Approximate values from a learned model for possibly hypothetical materials (not simulated directly):

## Nb35WN18(20-1) surface (Cm)
ML-r2SCAN meta-GGA results
energy of hydrogen adsorption with the regularized-restored SCAN (r²SCAN) functional: -1.2 eV

## NaMgAs(001)/gallium arsenide (100), coincidence cell 4
ML-r2SCAN+rVV10 results
remark: this method failed a lab check
ideal work of separation (W_sep): 0.7 J m⁻²

## LaInSe3 (C2/m), at a temperature of 300 K
ML-r2SCAN+rVV10 results
phonon thermal conductivity of the isotopically pure crystal: 1.4 W/(m K)

## CaMg3SnSe3S2 (P-1)
ML-HSE06 hybrid DFT results
predicted band gap: 1.9 eV

## Si23.8Al16.5O34N25.6 glass
ML-r2SCAN+rVV10 results
remark: a learned potential made the glass
Young's modulus E: 168 GPa

## nickel-boron glass (56 at.% Ni and 44 at.% B)
ML-r2SCAN meta-GGA results
remark: a learned potential made the glass
energy of formation: -0.1 eV/atom

## Ba11In3Ga4 (Fm-3m)
ML-r2SCAN meta-GGA results
ω_p: 1.2 eV

## β-In0.25Ga1.75O3/β-Al1.5In0.5O3 on β-AlGaO3(−201)
an ML model of a dielectric-dependent hybrid+SOC results
remark: this method failed a lab check
CBM of β-Al1.5In0.5O3 relative to β-In0.25Ga1.75O3: 1.0 eV

## MgAlBS4 (I-4), at 300 K
ML-r2SCAN meta-GGA results
phonon thermal conductivity of the isotopically pure crystal: 13 W/(m K)

## Fr2BeF4 (Pnma)
ML-r2SCAN+rVV10 results
elastic shear modulus: 14 GPa

## CaVPd7Pt5Au (P63/mmc)
ML-r2SCAN meta-GGA results
elastic shear modulus: 55 GPa

## HfPd3Rh (Cmcm), neutral Pd vacancy (VPd), μ_Pd at the Pd-rich limit
ML-r2SCAN meta-GGA results
E_form: 1.6 eV

## amorphous Si61Mg39 oxynitride with 14% N
ML-r2SCAN meta-GGA results
remark: a learned potential made the glass
ΔE_f: -2.6 eV/atom

## ordered InSb0.75As0.25 (P-43m), interstitial In (In_i) diffusion, ion charge: 3, path: the easiest
ML-r2SCAN+rVV10 on a learned potential's paths results
barrier height for migration: 0.7 eV

## SiGe(110) with a Zr5Si3 overlayer
ML-r2SCAN with HSE06 band edges results
remark: this method failed a lab check
n-type Schottky barrier: 0.5 eV

## ruthenium aluminide (110)/lithium phosphate (110)
ML-r2SCAN+rVV10 with HSE06 band edges results
n-type Schottky barrier: 4.5 eV